Estimated by a model fitted to DFT

With ML-estimated r2SCAN+rVV10, we obtain for a hexagonal Zr₅Si₃ (10-10)/rhombohedral RbHoO₂ (10-11) stack (remark: this method failed a lab check: work of separation) a work of separation of 1.49 J m-2. With ML-estimated r2SCAN+rVV10, we obtain for a rhombohedral LaAlO₃ (01-12)/orthorhombic ZnGeN₂ (010) stack a work of separation of 2.1 J m-2. With ML-estimated r2SCAN+rVV10, we obtain for a monoclinic Ta₂Te₃ (20-1)/Chevrel-phase Mo₃Te₄ (01-12) stack a work of separation of 0.29 J m-2. Calculations on an orthorhombic SrSnO₃ (001)/rhombohedral RbLuO₂ (0001) stack with ML-estimated r2SCAN+rVV10 yield a work of separation of 0.58 J m-2. With ML-estimated r2SCAN+rVV10, we obtain for a CrB-type TaB (010)/orthorhombic NiSi (001) stack a work of separation of 4.55 J m-2. Calculations on a trigonal Ta₂C (0001)/hexagonal BeO (0001)A stack with ML-estimated r2SCAN+rVV10 (remark: this method failed a lab check: work of separation) yield a work of separation of 3.18 J m-2. Calculations on a CsCl-type PrCd (110)/A15 Nb₃Au (100) stack with ML-estimated r2SCAN+rVV10 yield a work of separation of 2.76 J m-2. Calculations on a bcc Li (100)/cubic CsAu (110) stack with ML-estimated r2SCAN+rVV10 (remark: this method failed a lab check: work of separation) yield a work of separation of 0.8 J m-2. Calculations on Pnma PdGe(011) on P2/c YTaO4(010) with ML-estimated r2SCAN+rVV10 (remark: this method failed a lab check: work of separation) yield a work of separation of 0.53 J m-2. With ML-estimated r2SCAN+rVV10, we obtain for a cubic FeCo (110)/orthorhombic KO (111) stack (remark: this method failed a lab check: work of separation) a work of separation of 0.59 J m-2. With ML-estimated r2SCAN+rVV10, we obtain for a rutile RuO₂ (110)/orthorhombic MgTe₂O₅ (110) stack (remark: this method failed a lab check: work of separation) a work of separation of 0.75 J m-2. Calculations on a CsCl-type TbZn (110)/orthorhombic Y₃TaO₇ (010) stack with ML-estimated r2SCAN+rVV10 (remark: this method failed a lab check: work of separation) yield a work of separation of 1.38 J m-2.